Task: estimate the ML-r²SCAN+rVV10 result for the NaCl(110)–AgMg(110) interface (remark: this method failed a lab check).
Answer: ideal work of separation 0.44 J/m²

Q: What does ML-r²SCAN+rVV10 give for Ru(0001) on BaO(110) (rock salt structure) (remark: this method failed a lab check)?
A: The ideal work of separation is 1.27 J/m².

Q: What does ML-r²SCAN+rVV10 give for the polar orthorhombic hafnia-structured ZrO2(210)–CuAu(101) interface (remark: this method failed a lab check)?
A: The ideal work of separation is 1.02 J/m².

Task: estimate the ML-r²SCAN+rVV10 result for the corundum-structured Ga2O3(0001)–Cu3Au(111) interface (remark: this method failed a lab check).
Answer: ideal work of separation 1.24 J/m²

Q: What does ML-r²SCAN+rVV10 give for the TaN-terminated Ta2N(10−11)–Ir(111) interface (remark: this method failed a lab check)?
A: The ideal work of separation is 3.78 J/m².

Q: What does ML-r²SCAN+rVV10 give for Pd(001) on Ta-ended TaN(10−12) (tungsten carbide structure) (remark: this method failed a lab check)?
A: The ideal work of separation is 4.99 J/m².

Q: What does ML-r²SCAN+rVV10 give for the B-terminated VB2(0001)–Pd(001) interface (remark: this method failed a lab check)?
A: The ideal work of separation is 4.21 J/m².

Task: estimate the ML-r²SCAN+rVV10 result for the rutile-structured GeO2(110)–Pb(001) interface (remark: this method failed a lab check).
Answer: ideal work of separation 0.84 J/m²